A fitted model's guesses (not calculations).

Dy6Ni2Pb (Immm) was studied in ML-r2SCAN meta-GGA, where its plasma frequency equals 1.7 eV. hexagonal YGa2(10-11) covered by cubic AlP(110) was studied in ML-r2SCAN+rVV10 (remark: this method failed a lab check), where its work of separation equals 1.6 J/m². Within ML-HSE06 hybrid DFT, C7H5Cl2NO (R-3) is found to have an estimated band gap of 4.3 eV. Within ML-r2SCAN with HSE06's shift, a-Si32.3Ca3.2O58.1N6.5 (remark: a learned potential made the glass; this method failed a lab check) is found to have an estimated Tauc gap of 6.3 eV. Within ML-HSE06 + SOC, In0.5Al0.5Sb/In0.75Al0.25As0.125P0.875 on In0.625Al0.375As(001) (remark: this method failed a lab check) is found to have an electron barrier from the first layer into the second of -0.3 eV. Lu2VO5 (P21/m) was studied in ML-r2SCAN+U, where its estimated band gap equals 1.3 eV. Within ML-r2SCAN+U, Ba3MgSb2O9 (P-3m1) is found to have a mean electron mass of 0.26 m_e. BaZn(YO3)F (P-6) was studied in ML-r2SCAN+rVV10, where its shear modulus equals 46 GPa.